Machine-learning estimates, not calculations

With ML-estimated r²SCAN+rVV10, we obtain for Ni$_2$B(101) with a Zr(0001) overlayer (remark: this method has passed no lab check, and failed one on pairs that react) a work of separation of 4.71 J m-2.
With ML-estimated r²SCAN+rVV10, we obtain for the Cmcm TiSi$_2$(010)/C2/m Nb$_2$Se(001) interface a work of separation of 2.48 J m-2.
Calculations on the Pnnm PtGe$_2$(010)/R$\bar{3}$c InF$_3$(01$\bar{1}$2) interface with ML-estimated r²SCAN+rVV10 (remark: this method failed a lab check: work of separation) yield a work of separation of 0.82 J m-2.
With ML-estimated r²SCAN+rVV10, we obtain for the P$\bar{3}$m1 Ta$_2$C(0001)/P6$_3$/mmc MnSb(10$\bar{1}$0) interface a work of separation of 3.03 J m-2.
Calculations on the P6$_3$/mmc Pt$_2$B(0001)/Fm$\bar{3}$m Co$_2$FeAl(111) interface with ML-estimated r²SCAN+rVV10 yield a work of separation of 4.18 J m-2.
With ML-estimated r²SCAN+rVV10, we obtain for the Fm$\bar{3}$m Ca(111)/P$\bar{3}$m1 Ba$_3$MgNb$_2$O$_9$(11$\bar{2}$0) interface (remark: this method failed a lab check: work of separation) a work of separation of 1.49 J m-2.
Calculations on C2/m CoGe(001) on P63/mmc Ti2InN(0001) with ML-estimated r²SCAN+rVV10 yield a work of separation of 4.42 J m-2.
With ML-estimated r²SCAN+rVV10, we obtain for Pm-3m TbHg(111) on P63/mmc Mo2GaC(0001) a work of separation of 3.72 J m-2.
With ML-estimated r²SCAN+rVV10, we obtain for P6/mmm YSi2(10-11) on Cmcm YGe3(001) a work of separation of 1.51 J m-2.
Calculations on SrHfO$_3$(001) with a Be(0001) overlayer with ML-estimated r²SCAN+rVV10 (remark: this method failed a lab check: a work of adhesion's change between two substrates) yield a work of separation of 1.41 J m-2.
Calculations on the P6$_3$/mmc Be(10$\bar{1}$1)/P6$_3$/mmc Nb$_2$AlC(0001) interface with ML-estimated r²SCAN+rVV10 yield a work of separation of 4.59 J m-2.
With ML-estimated r²SCAN+rVV10, we obtain for the P4/mmm FeNi(101)/Cmcm Sr$_2$Ta$_2$O$_7$(010) interface (remark: this method failed a lab check: work of separation) a work of separation of 0.78 J m-2.